Estimates, from a fitted model

# ML-estimated bulk modulus [GPa]; ML-estimated volume per atom [Å³]; ML-estimated enthalpy of formation from the elements [eV/at.]; ML-estimated tensile modulus [GPa]; ML-estimated melting point T_m [K]
Os0.85V0.15C0.87 = 349 10.5 0.05 434 2196
Mn3N = 149 10.9 -0.31 227 1555
TbPt4P12 = 170 16.6 -0.69 191 1565
Re0.06Mo0.94B2 [R-3m] = 298 8.9 -0.45 511 2585
HfC0.912N0.048 = 247 12.6 -1.1 454 3995
KCuBr3 = 15.2 28 -1.1 18.4 674
La2Tb4Si6O21 = 135 12.9 -3.6 143 1906
NbC0.9158N0.0482 = 298 11.1 -0.73 469 3505
DyMo4P12 = 155 15.6 -0.57 239 1700
K0.5Cs0.5GdS2 = 44.2 28 -2.1 64 1804
DyIrNi = 161 16.5 -0.62 178 1856
tetragonal CsGdFe4 [#125] = 47.4 22 0.08 57 1156
C2H4O3Ge = 13.9 10.4 -0.77 22.0 447
Fe2NiAu = 156 13.3 0.01 147 1448
InMg2VN4 = 129 12.8 -0.8 165 1786
Fe0.71Mn0.29 = 136 12.0 -0.01 202 1602
CaH2N2O5 = 29.2 11.4 -1.0 33.2 645
Na4Nb3GaSi2O15 = 97 12.4 -2.8 116 1370
ZrTiNbSb = 120 19.5 -0.56 158 1965
FeGeF6 = 25.9 12.6 -2.6 56 866
Sr2Sc2P4O15 = 73 12.9 -3.2 115 1624
cubic Nb0.2Mo0.8 [#229] = 243 15.9 -0.08 296 2638
AlPH3CO7 = 44.2 9.9 -2.0 83 763
Gd2Be2GeS7 = 67 19.9 -1.5 82 1491
Fe0.1Co0.9N = 215 9.5 -0.02 175 1339
As2Se7Zr = 20.6 26 -0.52 32.3 878
Ta0.56W0.44B = 333 10.7 -0.67 553 3178
Fe2Zn = 128 12.7 -0.02 156 1372
NbAu = 186 17.2 -0.16 202 1909
SiPd3 = 181 14.0 -0.62 168 1529
NaSi2PO6 = 58 12.4 -2.8 85 1050
monoclinic MoSe3 [#11] = 38.2 22 -0.45 53 1073